Learned estimates of DFT results for possibly hypothetical materials.

ML-r²SCAN+rVV10 with HSE06 band edges run on Sn(100) deposited on YF3(010) finished: Schottky barrier Φn = 3.7 eV
ML-r²SCAN+rVV10 with HSE06 band edges run on TiO2(101) [I4_1/amd]/rhombohedral MgPdF6(01-12) interface finished: VBO (film relative to the substrate) = 1.9 eV
ML-r²SCAN+rVV10 run on melt-quenched amorphous 43SiO2–41GeO2–16SrO (mol%) (remark: a learned potential made the glass) finished: gravimetric density = 3.4 g/cm^3
ML-r²SCANh run on monoclinic Ti2PO4 (C2/m) finished: estimated electronic band gap = 0.3 eV
ML-r2SCAN meta-GGA run on Ni2Li (Immm) finished: estimated electronic band gap = 0.0 eV
ML-r²SCAN+rVV10 run on hcp Os(0001) deposited on cubic CoSi(110) (remark: this method failed a lab check) finished: interfacial work of separation = 4.6 J/m2
ML-r2SCAN meta-GGA run on SiO2/HfO2 (amorphous, oxide dipole layer with Te/Ti = 75/25) (remark: a learned potential made the glass; this method failed a lab check; the HfO2 is largely crystalline) finished: ΔVth = -0.78 V
ML-r2SCAN meta-GGA run on tetragonal FeNb15O11(102) slab (P4/mmm) finished: surface energy = 2.0 J/m2
ML-r²SCAN with HSE06's shift run on amorphous Ga74Zr26 oxide (remark: a learned potential made the glass; this method failed a lab check) finished: estimated optical gap E_opt from Tauc extrapolation = 4.3 eV
ML-HSE06 hybrid DFT run on hexagonal ZnHfN2 (P6_3mc) finished: estimated electronic band gap = 3.3 eV
ML-r²SCAN+rVV10 run on melt-quenched amorphous 56B2O3–44Al2O3 (mol%) (remark: a learned potential made the glass) finished: Young's modulus = 75 GPa
ML-r²SCAN with hybrid band edges run on amorphous Y0.7As0.3O1.8 on GaN (remark: a learned potential made the glass; this method failed a lab check) finished: CBO (insulator relative to the semiconductor) = 1.6 eV
ML-r2SCAN meta-GGA run on orthorhombic SnB2S4 (Cccm) (remark: without LO-TO splitting) finished: highest Γ-point phonon frequency = 742 1/cm
ML-HSE06 with spin–orbit coupling run on Ge0.3125Si0.6875/Ni heterojunction (substrate: Si(001)) (remark: this method failed a lab check) finished: VBO (first layer relative to the second layer) = 0.3 eV
ML-r2SCAN meta-GGA run on trigonal GaScN2 (P3m1) (remark: without LO-TO splitting) finished: highest Γ-point phonon frequency = 669 1/cm
ML-r²SCAN+rVV10 run on bcc Mo(110) deposited on tetragonal Cu2ZnGeS4(001) (remark: this method failed a lab check) finished: interfacial work of separation = 2.3 J/m2
ML-HSE06 with spin–orbit coupling run on Al0.25In0.75P/Al0.5Ga0.5As0.4375Sb0.5625 heterojunction (substrate: InP(001)) (remark: this method failed a lab check) finished: CBO (second layer relative to the first layer) = 0.4 eV
ML-HSE06 hybrid DFT run on monoclinic CsK5Mg6F18 (C2/m) finished: estimated electronic band gap = 9.2 eV
ML-r2SCAN meta-GGA run on rhombohedral CrPtNi4Sn2 (R-3m) finished: Drude plasma energy ħΩ_p = 3.6 eV
ML-r2SCAN meta-GGA run on crystalline W3Ti on amorphous ZrO2 (remark: a learned potential made the glass; this method failed a lab check) finished: effective gate work function φm,eff = 3.8 eV
ML-HSE06 with spin–orbit coupling run on Ga0.25In0.75As/Cd0.6875Hg0.3125Se heterojunction (substrate: InP(110)) (remark: this method failed a lab check) finished: VBO (first layer relative to the second layer) = 0.5 eV
ML-r2SCAN meta-GGA run on monoclinic YbCuGa (Pm) finished: Drude plasma energy ħΩ_p = 3.3 eV
ML-r²SCAN+U run on NiFe2O4 (Cm), (001) surface finished: E_vac − E_VBM = 5.8 eV
ML-r²SCAN+rVV10 run on melt-quenched amorphous 64.9WO3–23B2O3–12.2P2O5 (mol%) (remark: a learned potential made the glass) finished: gravimetric density = 4.1 g/cm^3